| crystal | space group | theory | density ρ [g/cm^3] |
|---|---|---|---|
| Ba2RhZn2 | P1 | ML-DFT-r2SCAN | 5.85 |